Calculated results with some random noise added

Q: What does approximate HSE06 hybrid DFT give for C on O's site next to F on O's site in HfZrO4 (Pc) (an ordered alloy)?
A: The transition level below conduction band (+1/-1) is 3.11 eV.

Task: estimate the approximate HSE06 hybrid DFT result for P<sub>C</sub>–V<sub>C</sub> in 4H-SiC.
Answer: transition level below conduction band (+3/+2) 2.36 eV

Task: estimate the approximate HSE06 hybrid DFT result for Sn on Si's site next to a vacancy of Si in diamond cubic Si (Fd-3m).
Answer: transition level below conduction band (-1/-2) 0.61 eV

Task: estimate the approximate HSE06 hybrid DFT result for Y on Ca's site next to a vacancy of F in CaF2 (Fm-3m).
Answer: transition level below conduction band (+2/+1) 2.37 eV

Task: estimate the approximate HSE06 hybrid DFT result for C<sub>As</sub>–O<sub>As</sub> in zinc-blende AlAs.
Answer: transition level below conduction band (0/-2) 0.2 eV

Q: What does approximate HSE06 hybrid DFT give for Si<sub>Y</sub>–O<sub>i</sub> in C-type Y<sub>2</sub>O<sub>3</sub>?
A: The transition level below conduction band (+1/-1) is 3.64 eV.

Q: What does approximate HSE06 hybrid DFT give for Lu<sub>Hf</sub>–Ti<sub>Hf</sub> in monoclinic HfO<sub>2</sub>?
A: The transition level below conduction band (-2/-3) is -0.17 eV.